sodium technetium bromide (Na$_{3}$TcBr$_{7}$) (Cm)
functional: ML-r2SCAN+rVV10
tensile modulus: 18.3 GPa